Approximate values: calculated results with some random noise added.

Checked the approximate HSE06 hybrid DFT E_b for neutral defects (positive if bound) for the vacancy–Na complex (v(S)–Na(Zn)) in zincblende ZnS and got 2.00 eV.
Note on the vacancy–F complex (v(Ge)–F(O)) in quartz-type GeO₂ (remark: F_O–v_Ge(-3) may not be converged; F_O–v_Ge can rearrange into a lower defect): metastable triple acceptor level (2−/3−) above E_v with approximate r2SCAN meta-GGA is about 2.67 eV.
The value we adopt for the approximate r2SCAN+rVV10 with HSE06 band edges CBO (film relative to the substrate) of P-4m2 CdZnTe2(100) [zincblende (110)] on P21/c Ag2SiS3(001) is about -0.16 eV.
The approximate dielectric-dependent hybrid with spin–orbit coupling number for the VBO (first layer relative to the second layer) of LaAl0.5Y0.5O3/KNbO3 on LaAl0.5Y0.5O3(001) is -0.3 eV.
The approximate PBE0 value of the E_b for Ti(Hf)× + v(Hf)′ ⇌ (Ti(Hf)–v(Hf))′ (positive if bound) for Ti on Hf's site next to a vacancy of Hf in HfO2 (Pca21) (remark: the host may rearrange around Ti_Hf–v_Hf(-1); Ti_Hf–v_Hf can rearrange into a lower defect; the host may rearrange around v_Hf(-1); v_Hf can rearrange into a lower defect) is about 0.2 eV.
For a system consisting of the vacancy–Ca complex (v(Al)–Ca(Al)) in 2H-AlN (remark: the host may rearrange around Ca_Al–v_Al(-1); Ca_Al–v_Al can rearrange into a lower defect; v_Al can rearrange into a lower defect), the approximate PBE0 E_b for Ca(Al)′ + v(Al)× ⇌ (Ca(Al)–v(Al))′ (positive if bound) is 0.4 eV.
Our approximate HSE06 hybrid DFT estimate of the E_b for Fermi energy at the valence band edge (positive if bound) for the vacancy–Al complex (v(C)–Al(Si)) in 4H-SiC is 1.63 eV.
Method: approximate HSE06 hybrid DFT; property: double donor level (2+/+) above E_v; structure: Nb on Zr's site next to a vacancy of O in monoclinic ZrO2 (P21/c); value: about 3.37 eV.
The approximate HSE06 hybrid DFT prediction for the E_b for neutral defects (positive if bound) of the S–Be complex (S(As)–Be(Ga)) in CuAu-type In₀.₅Ga₀.₅As (an ordered alloy) is 0.98 eV.
The approximate r2SCAN meta-GGA functional places the dopant energy in bulk In₀.₂₅Ga₀.₇₅N relative to bulk GaN for Bi incorporated on the N sublattice at the In₀.₂₅Ga₀.₇₅N-on-GaN(0001) interface (2.85×10¹⁴ per cm²) at -0.6 eV.
For Co migration by the interstitial mechanism in C (Fd-3m, diamond-cubic, charge 0, unpaired electrons: 1), the approximate HSE06 hybrid DFT three-dimensional migration energy is 0.50 eV.
At the approximate r2SCAN meta-GGA level, the ΔG_seg (bulk → GB) for the I impurity in Cu at T = 800 K is -1.39 eV.
